Ca$_3$Fe$_2$O$_6$ (space group I4/mmm) | ML-r2SCAN+U | electron effective mass 2.34 electron masses
ordered Mg$_{0.25}$Cd$_{0.25}$Zn$_{0.5}$As (space group P2$_1$) | ML-r2SCAN meta-GGA | electron effective mass 0.223 electron masses
Ba2PtAmO6 (space group C2/m) | ML-r2SCAN meta-GGA | electron effective mass 4.4 electron masses
K$_2$Cu$_2$NiF$_6$ (space group C2/m) | ML-r2SCAN+U | electron effective mass 0.71 electron masses
C6H5ClN2O2 (space group Pna21) | ML-r2SCAN+rVV10 | electron effective mass 6.6 electron masses
BiGa(BO3)2 (space group C2) | ML-r2SCAN meta-GGA | electron effective mass 0.94 electron masses
Rb$_2$BiScSe$_4$ (space group P2/m) | ML-r2SCAN meta-GGA | electron effective mass 0.55 electron masses
CuCrO$_4$ (space group P-1) | ML-r2SCAN+U | electron effective mass 7.0 electron masses
RbNbB$_2$O$_6$ (space group Pc) | ML-r2SCAN meta-GGA | electron effective mass 1.64 electron masses
Ca3FeMoO7 (space group Cm) | ML-r2SCAN+U | electron effective mass 2.29 electron masses
SrGa$_2$GeH$_4$ (space group I-42m) | ML-HSE06 with spin-orbit coupling where it matters, over all directions | electron effective mass 0.255 electron masses
Mg4TeSe2S (space group Pmn21) | ML-r2SCAN+rVV10 | electron effective mass 0.234 electron masses